* Fe3CoAl4 (Cmmm): ML-DFT-r2SCAN bulk resistivity at room temperature 23 μΩ-cm
* Ru₂MoGe (P4/mmm, no. 123): ML-DFT-r2SCAN bulk resistivity at room temperature 16 μΩ-cm